Estimated by a model fitted to DFT

ML-predicted HSE06 predicts that the first-neighbour pair formed by Fe at an interstitial site and Sc occupying one C site in 4H-SiC (remark: shallow levels aren't counted) has an energy of the +1/0 transition above the valence band top of 1.6 eV.

ML-HSE06 gives Ge on La's site next to Nb on La's site in hexagonal La2O3 in P-3m1 an energy released by the reaction Ge_La(-1) + Nb_La(+2) → Ge_La–Nb_La(+1) of 0.72 eV.